Surrogate-model predictions

## theta-aluminium oxide, Mg–Li defect pair (Mg_Al–Li_Al)
estimated HSE06 results
remark: shallow levels aren't counted
ε(−2/−3) − E_v: 2.42 eV

## HfO2 (Pca21), Mo on Hf's site next to interstitial K
ML-estimated HSE06 results
remark: shallow levels aren't counted
ε(+3/+2) − E_v: 2.61 eV

## 4H-silicon carbide, F–Cl defect pair (F_C–Cl_C)
surrogate HSE06 results
remark: shallow levels aren't counted
ε(0/−1) − E_v: 2.91 eV

## low quartz (silicon dioxide), Cu–Li defect pair (Cu_i–Li_Si)
surrogate HSE06 results
remark: shallow levels aren't counted
ε(+1/0) − E_v: 2.06 eV